At the ML-r2SCAN level, FeSc₄Se₃ [Cmcm] shows a rigidity modulus of 45.4 GPa.
According to ML-r2SCAN, a-SiO₂/(Ac,Pr)O_x/a-HfO₂ (Ac:Pr = 50:50 in the interlayer) (remark: a learned potential made the glass; this method failed a lab check; the HfO2 is largely crystalline) has a change in threshold voltage of -0.619 V.
At the ML-r2SCAN with HSE06 band edges level, substitutional chlorine on the nitrogen site in Tb₃ONSe₂ [C2/m] (under the most favorable growth conditions for the defect) (remark: further charges may be stable) shows a formation energy with the Fermi level at midgap of -0.17 eV.
According to ML-r2SCAN, LaZn₂PSi [Amm2] has a rigidity modulus of 43.5 GPa.
At the ML-HSE06 with spin–orbit coupling level, Zn0.875Cd0.125Se/In0.75Ga0.25As0.1875P0.8125 on GaAs(001) (remark: this method failed a lab check) shows a CBM of In₀.₇₅Ga₀.₂₅As₀.₁₈₇₅P₀.₈₁₂₅ relative to Zn₀.₈₇₅Cd₀.₁₂₅Se of -0.18 eV.
At the ML-r2SCAN+rVV10 level, glassy La₀.₇₁B₀.₂₉O₁.₂₃N₀.₁₈ (remark: a learned potential made the glass) shows a formation energy E_f of -3.20 eV/atom.
At the ML-r2SCAN level, Cu6GeS5Cl [R3c] shows a rigidity modulus of 26.5 GPa.
At the ML-r2SCAN+rVV10 level, amorphous Si63Ba19Y18 oxynitride with 61% N (remark: a learned potential made the glass) shows a Young's modulus (Y) of 108 GPa.
At the ML-r2SCAN level, LaMgRh [Pnma] shows a plasma frequency ω_p of 3.08 eV.
According to ML-r2SCAN, La₃FeCu₂O₈ [P4mm] has a bulk modulus B of 144 GPa.
According to ML-r2SCAN+rVV10, Li2MgGeTe3Se [Pmn21] has an effective hole mass of 0.78 m0.
According to ML-HSE06, substitutional neodymium on the strontium site in Mg₃SrO₄ [Cmmm] (remark: further charges may be stable; 4f levels left out) has a (+1/0) defect level above the top of the valence band of 4.91 eV.
At the ML-r2SCAN level, glassy Si₀.₇₄Y₀.₁₃Ta₀.₁₂Sc₀.₀₁O₀.₉₉N₀.₆₆ (remark: a learned potential made the glass) shows an energy of formation of -2.20 eV/atom.
According to ML-r2SCAN+rVV10, C2/m NbTe2(20-1) on Fm-3m NaCl(100) (remark: this method failed a lab check) has a work of separation (WoS) of 0.22 J/m^2.
At the ML-r2SCAN+rVV10 level, CdSe(110) [F-43m] covered by PbS(100) [Fm-3m], coincidence cell 3 (remark: this method failed a lab check) shows a work of separation (WoS) of 0.43 J/m^2.
According to ML-PBEsol, the (131) surface of SrAgSn4 [Cmmm] has a workfunction of 3.84 eV.